ML estimates for possibly hypothetical materials (not first-principles results).

Within an ML model of a dielectric-dependent hybrid + spin-orbit coupling, β-Al1.25In0.25Ga0.5O3/β-In0.25Ga1.75O3 on β-Al0.25Ga1.75O3(001) (remark: this method failed a lab check) is found to have a VBO (β-Al1.25In0.25Ga0.5O3 relative to β-In0.25Ga1.75O3) of -0.24 eV.
Within an ML model of a dielectric-dependent hybrid + spin-orbit coupling, the PbSnO3–AgTaO3 heterointerface (substrate: AgTaO3(001)) (remark: this method failed a lab check) is found to have a VBO (PbSnO3 relative to AgTaO3) of -0.03 eV.